rubidium neodymium tungsten oxide (RbNdW$_2$O$_8$) in C2/m, 300 K / ML-r2SCAN meta-GGA / isotopically pure lattice thermal conductivity 2.81 W/(m K)
neodymium yttrium scandium oxide (NdYSc$_2$O$_6$) in Pmn2$_1$, 300 K / ML-r2SCAN meta-GGA / isotopically pure lattice thermal conductivity 3.6 W/(m K)
zinc fluoride (ZnF) in P2$_1$/m, 300 K / ML-r2SCAN+rVV10 / isotopically pure lattice thermal conductivity 2.78 W/(m K)
Lu$_2$(TeO$_3$)$_2$(TeO$_4$) in Ama2, 300 K / ML-r2SCAN meta-GGA / isotopically pure lattice thermal conductivity 2.34 W/(m K)
MnVO3 in P-1, at 300 K / ML-r2SCAN+U / isotopically pure lattice thermal conductivity 7.8 W/(m K)
strontium tin platinum oxide (SrSnPtO$_4$) in P$\bar{1}$ / ML-r2SCAN meta-GGA / mean lattice thermal conductivity with one isotope of each element at 300 K by the Boltzmann equation in r2SCAN 8.7 W/(m K)
LiTiOF$_3$ in P2$_1$, temperature: 300 / ML-r2SCAN meta-GGA / mean lattice thermal conductivity with one isotope of each element at 300 K by the Boltzmann equation in r2SCAN 2.85 W/(m K)
KCuHgSiTe$_4$ in P3$_1$ / ML-r2SCAN+rVV10 / mean lattice thermal conductivity with one isotope of each element at 300 K by the Boltzmann equation in r2SCAN 0.45 W/(m K)